A fitted model's guesses for materials that may not exist (not calculations).

ML-DFT (r2SCAN) run on La6SmBW2O18 in P1, No. 1 finished: distance to the next conduction band = 0.1 eV
ML-r2SCAN+rVV10 run on NaLiThBr6 in P-31c finished: distance to the next conduction band = 0.0 eV
ML-r2SCAN+rVV10 run on PtFCl3 in Cc, No. 9 finished: distance to the next conduction band = 0.0 eV
ML-r2SCAN+rVV10 run on B(IO3)3 in R-3 finished: distance to the next conduction band = 0.1 eV
ML-r2SCAN+rVV10 run on Ce2CdRb2S6 in C2/m, No. 12 finished: distance to the next conduction band = 0.0 eV
ML-DFT (r2SCAN) run on RhZnCsF6 in Imma, No. 74 finished: distance to the next conduction band = 0.4 eV
ML-r2SCAN+rVV10 run on Ba3In2As4 in C2/c finished: distance to the next conduction band = 0.1 eV
ML-r2SCAN+rVV10 run on C18H13I2N3OS in P2, No. 3 finished: distance to the next conduction band = 0.0 eV
ML-DFT (r2SCAN) run on SrPd(BO3)2 in R-3 finished: distance to the next conduction band = 0.3 eV
ML-r2SCAN+rVV10 run on B9H16Cl2NO8Pr in P-1 finished: distance to the next conduction band = 0.2 eV
ML-r2SCAN+rVV10 run on C3H19WNa2O12P2 in P-1 finished: distance to the next conduction band = 0.1 eV
ML-DFT (r2SCAN) run on Sn2Cd2K3Cs in Pm, No. 6 finished: distance to the next conduction band = 0.3 eV
ML-DFT (r2SCAN) run on In2SrSe4 in P21/c, No. 14 finished: distance to the next conduction band = 0.4 eV
ML-r2SCAN+rVV10 run on Sr3PrAuN2Cl2 in P1 finished: distance to the next conduction band = 0.7 eV
ML-r2SCAN+rVV10 run on C12H16Br2N2O in P-1 finished: distance to the next conduction band = 0.1 eV
ML-r2SCAN+rVV10 run on Mo10I12Br10S8 in P-1 finished: distance to the next conduction band = 0.2 eV
ML-r2SCAN+rVV10 run on S4H12AuN in P4/nmm, No. 129 finished: distance to the next conduction band = 0.1 eV
ML-DFT (r2SCAN) run on NbSr2TlO6 in I4/m, No. 87 finished: distance to the next conduction band = 1.3 eV
ML-r2SCAN+rVV10 run on TmLuO4 in P-1, No. 2 finished: distance to the next conduction band = 0.3 eV
ML-DFT (r2SCAN) run on Ca(OH)F in P63mc finished: distance to the next conduction band = 1.7 eV
ML-DFT (r2SCAN) run on K2SiSe3 in C2221, No. 20 finished: distance to the next conduction band = 0.4 eV
ML-DFT (r2SCAN) run on Zn4O9P2 in P21/c, No. 14 finished: distance to the next conduction band = 1.7 eV
ML-r2SCAN+rVV10 run on ordered CdI1.5Br0.5 in Pmm2, No. 25 finished: distance to the next conduction band = 1.2 eV
ML-DFT (r2SCAN) run on SrSiH4 in I-4m2, No. 119 finished: distance to the next conduction band = 1.6 eV